OK so Mn4CuO5 has an ML-estimated second-order elastic constant C11 of 218 GPa.
The ML-estimated stiffness coefficient C11 exhibited by RbSrF3 is 72 GPa.
props['Sb2Sr']['ML-estimated elastic constant C11'] = '65 GPa'